Machine-learning estimates, not calculations

| formula | functional | remark | work of separation [J m⁻²] |
|---|---|---|---|
| cubic La(100) grown on trigonal Mg₄Nb₂O₉(0001) | ML-estimated r2SCAN+rVV10 | this method failed a lab check: work of separation | 1.28 |
| Pt₃Sn(111)/caesium chloride-type RuSi(110) interface | ML-estimated r2SCAN+rVV10 | this method has passed no lab check, and failed one on pairs that react | 3.17 |
| tetragonal Zr₃Te(110) grown on cubic Al(100) | ML-estimated r2SCAN+rVV10 | - | 3.51 |
| hexagonal Re(0001) grown on orthorhombic Rb₂PtS₂(011) | ML-estimated r2SCAN+rVV10 | this method failed a lab check: work of separation | 0.99 |
| I-42d MgGeAs2(001) on F-43m InAs(100) | ML-estimated r2SCAN+rVV10 | - | 2.8 |
| tetragonal Fe₂B(001) grown on rhombohedral Bi₂Te₂Se(0001) | ML-estimated r2SCAN+rVV10 | this method failed a lab check: work of separation | 1.68 |
| orthorhombic Ga(100) grown on tetragonal FePt(001) | ML-estimated r2SCAN+rVV10 | - | 3.85 |
| rhombohedral Ti₅Al₂C₃(0001) grown on cubic CuI(111)A | ML-estimated r2SCAN+rVV10 | this method failed a lab check: work of separation | 1.58 |
| Au(001)/lithiophosphate-type Li₃PO₄(110) interface | ML-estimated r2SCAN+rVV10 | this method failed a lab check: a work of adhesion's change between two substrates | 0.51 |
| orthorhombic CdP₂(100) grown on orthorhombic Na₂PtO₂(001) | ML-estimated r2SCAN+rVV10 | - | 0.43 |
| hexagonal Ta₂AlC(0001) grown on tetragonal V₃B₂(110) | ML-estimated r2SCAN+rVV10 | - | 5.9 |
| Pm-3m ScRh3(111) on Ibam SiS2(100) | ML-estimated r2SCAN+rVV10 | this method failed a lab check: work of separation | 2.18 |
| tetragonal Y₂BiO₂(001) grown on rhombohedral Bi(0001) | ML-estimated r2SCAN+rVV10 | - | 1.5 |
| P4/mmm MnPd(101) on C2/m Pt3Si(10-1) | ML-estimated r2SCAN+rVV10 | - | 3.45 |
| cubic LaPb₃(100) grown on tetragonal IrO₂(110) | ML-estimated r2SCAN+rVV10 | - | 3.2 |
| Pnma Ba3GeO(010) on I4/mmm Ba4As2O(001) | ML-estimated r2SCAN+rVV10 | - | 0.86 |
| tetragonal MgF₂(100) grown on trigonal TiS₂(0001) | ML-estimated r2SCAN+rVV10 | - | 0.24 |
| cubic LaSe(100) grown on tetragonal TaMoN(001) | ML-estimated r2SCAN+rVV10 | - | 1.2 |
| cubic Li(111) grown on cubic VN(100) | ML-estimated r2SCAN+rVV10 | - | 1.74 |
| Ca(111)/N-terminated TaN(101̄2) (tungsten carbide type) interface | ML-estimated r2SCAN+rVV10 | this method has passed no lab check, and failed one on pairs that react | 2.7 |
| Fm-3m Rh(100) on I-4 Ti3Ge(110) | ML-estimated r2SCAN+rVV10 | - | 5.04 |
| orthorhombic Cu₃Ge(100) grown on tetragonal CuInSe₂(101) | ML-estimated r2SCAN+rVV10 | this method failed a lab check: work of separation | 1.14 |
| Fm-3m Pd(111) on P63/mmc Ti(0001) | ML-estimated r2SCAN+rVV10 | - | 5.71 |
| orthorhombic Ir₂Si(001) grown on cubic ThTe(110) | ML-estimated r2SCAN+rVV10 | - | 3.64 |
| hexagonal Hf(101̄1) grown on tetragonal FePt(100) | ML-estimated r2SCAN+rVV10 | - | 5.05 |
| cubic Sc₃InN(100) grown on rhombohedral Ca₂Pt₃O₈(0001) | ML-estimated r2SCAN+rVV10 | this method failed a lab check: work of separation | 5.67 |
| Pm-3m NdCd(110) on Fm-3m Cu(111) | ML-estimated r2SCAN+rVV10 | - | 2.51 |
| cubic Na(100) grown on cubic TiIr₃(100) | ML-estimated r2SCAN+rVV10 | - | 1.87 |
| cubic Ni(100) grown on orthorhombic MoGe₂(001) | ML-estimated r2SCAN+rVV10 | - | 3.85 |
| monoclinic Ta₆S(100) grown on cubic YNi₂(100) | ML-estimated r2SCAN+rVV10 | - | 3.32 |
| orthorhombic Cu₃Sn(001) grown on hexagonal ScB₂(0001) | ML-estimated r2SCAN+rVV10 | - | 2.99 |
| Pm-3m CoAl(110) on Pnnm CrB4(001) | ML-estimated r2SCAN+rVV10 | - | 4.22 |